| compound | space group | system | theory | remark | result |
|---|---|---|---|---|---|
| In4SiS4 | I-4, no. 82 | - | ML-HSEsol | without LO-TO splitting | top optical phonon 463 cm⁻¹ |
| Zr9Si7O32 | I-42m, no. 121 | - | ML-r2SCAN | - | energy of formation -3.42 eV per atom |
| Ba3CaSb2O9 | P63/mmc, no. 194 | antisite Ca on the Ba sublattice (Ca_Ba) | ML-r2SCAN with HSE06 band edges | further charges may be stable | transition level above valence band (+1/0) 0.62 eV |
| ZnScInS4 | Imma | - | ML-r2SCAN | - | mean lattice thermal conductivity with one isotope of each element at 300 K by the Boltzmann equation in r2SCAN 6.0 W/(m K) |
| Y9Ti4Cu6Ge10C2 | P4mm | - | ML-r2SCAN | - | predicted band gap 0.00 eV |
| BaAl2S4 (10-1) surface | P2/m, no. 10 | - | ML-r2SCAN+rVV10 | - | surface energy 0.47 J/m² |
| Bi0.5Y0.5LuO3–SrHf0.25Zr0.75O3 heterointerface on a (001) Ca0.5Pb0.5HfO3 substrate | - | - | an ML model of a dielectric-dependent hybrid+SOC | this method failed a lab check | electron barrier from the first layer into the second 0.34 eV |
| CsMg6Al5Te14 (1-10) surface | P1, no. 1 | - | ML-r2SCAN | - | surface energy 0.36 J/m² |
| C10H11ClO4Te | P21, no. 4 | - | ML-HSE06 | - | predicted band gap 4.19 eV |
| Fe2ScSe3 | P21/m, no. 11 | - | ML-r2SCAN+rVV10 | - | bulk modulus 29.2 GPa |
| Sc2Ge | P63/m, no. 176 | - | ML-r2SCAN | - | mean linear thermal expansion at 300 K 11.2 ppm/K |
| Cs2Mo6Se3S3 | R-3m | - | ML-HSE06 | - | predicted band gap 0.00 eV |
| Mg2HgZnSe4 | I-42m | - | ML-r2SCAN+rVV10 | without LO-TO splitting | top optical phonon 295 cm⁻¹ |
| NiGe/AlN(10-10) | - | - | ML-r2SCAN | - | interface energy 2.28 J/m² |
| amorphous Sb61Mg39 oxynitride with 33% N | - | - | ML-r2SCAN | a learned potential made the glass | predicted gap with tail states 2.13 eV |
| R-3c InBO3(10-11) on P-43m Cu3NbS4(100) | - | - | ML-r2SCAN+rVV10 with HSE06 band edges | - | valence offset (film less substrate) -2.10 eV |
| NbWMo2 | Fm-3m | - | ML-r2SCAN | - | predicted band gap 0.00 eV |
| amorphous In-Sn-Al-Ga-O (cation ratio In:Sn:Al:Ga = 40:29:20:11) | - | - | ML-r2SCAN+rVV10 | a learned potential made the glass | density 6.04 g/cm³ |
| C30F24GeN8O10 | P-1, no. 2 | - | ML-r2SCAN+rVV10 | - | bulk modulus 15.1 GPa |
| CaLaMg14 | P-6m2, no. 187 | - | ML-r2SCAN | - | plasma frequency 3.48 eV |
| Al0.25In0.75As–Hg0.375Zn0.625S0.25Se0.75 heterointerface on a (001) InAs substrate | - | - | ML-HSE06+SOC | this method failed a lab check | hole barrier from the first layer into the second 0.31 eV |
| Re3Sr on amorphous HfO2 | - | - | ML-r2SCAN | a learned potential made the glass | unrelaxed work of separation 2.38 J/m² |
| Ru2B3/O-terminated diamond(110) | - | - | ML-r2SCAN with HSE06 band edges | this method failed a lab check | electron barrier 3.39 eV |
| Ca2LaTaO6 | P21 | - | ML-r2SCAN | - | electronic permittivity by r2SCAN 4.08 |
| SrSc2SiO6 | Cmc21, no. 36 | Mg on the Sc site (Mg_Sc) | ML-DD-RSH-CAM | further charges may be stable | transition level above valence band (0/-1) 2.14 eV |
| TaMoN3 (2-1-13) surface | R-3, no. 148 | - | ML-r2SCAN | - | work function 4.49 eV |
| two-layer Nb2PSe2 slab | - | - | ML-r2SCAN+rVV10 | this method failed a lab check | work of separation 0.390 J/m² |
| W(110) on Sr-ended SrHfO3(010) (orthorhombic perovskite structure) | - | - | ML-r2SCAN+rVV10 with HSE06 band edges | - | electron barrier 1.61 eV |
| Pt3Sb4 | R-3m | - | ML-PBEsol+SOC | - | resistivity at 300 K 17.7 μΩ cm |
| Na2CO3·10H2O | Cc, no. 9 | - | ML-HSE06 | - | predicted band gap 6.34 eV |
| cubic GaP(111)B grown on tetragonal Pr2O2Te(101), lattice match 2 | - | - | ML-r2SCAN+rVV10 | this method failed a lab check | work of separation 1.14 J/m² |
| YTi2Sb15 | C2/c, no. 15 | neutral Sb vacancy (V_Sb), Sb-rich | ML-r2SCAN | - | defect formation energy 0.71 eV |